Please note that all values here are machine-learned estimates of the indicated method's results, not actual calculations or measurements. Some random noise has been added.

If you need the relaxed separation work for a film of CuAu(101) on NaF(001) (rock salt structure) with a sheet density of 1.1e15 Mg atoms per cm² at the interface (remark: this method failed a lab check: a work of adhesion's change between two substrates), ML-estimated r2SCAN+rVV10 gives 0.6 J/m2.
If you need the interfacial work of separation for Os(0001)/Ga2O3(100) (β-gallia structure) with an amount of Cl equivalent to 0.12 ML between film and substrate (remark: this method failed a lab check: a work of adhesion's change between two substrates), ML-estimated r2SCAN+rVV10 gives 0.41 J/m².
The ML-estimated r2SCAN work of separation (relaxed, with the impurity staying on whichever surface gives the lower energy) for the Cu(111)/anti-anatase-type Mo2N(001) interface after the addition of S at a dose of 5.5e14 cm^-2 (remark: not checked against measurements) is 0.7 J/m2.
For the relaxed separation energy per unit area of the Sn(100)/NbN(001) (rock salt structure) interface after the addition of Al at a coverage of 1/2 ML (remark: not checked against measurements), ML-estimated r2SCAN yields 1.0 J/m².
Using ML-estimated r2SCAN+rVV10, we find that the work of adhesion (energy per area to part the interface into relaxed surfaces, leaving the impurity where the energy is lower) for an overlayer of Ni(001) on Mg-ended cubic perovskite-type KMgF3(001) with B at an areal density of 11.5 nm^-2 at the buried interface (remark: this method failed a lab check: a work of adhesion's change between two substrates) is about 0.7 J/m².
What does ML-estimated r2SCAN+rVV10 give for the relaxed separation work (lower of the values for leaving the impurity on the film or on the substrate) of the Al(111)/B-ended aluminium diboride-type AlB2(0001) stack with 0.62 ML of Zr between the layers (remark: this method has passed no lab check, and failed one on pairs that react)? about 3.4 J/m².
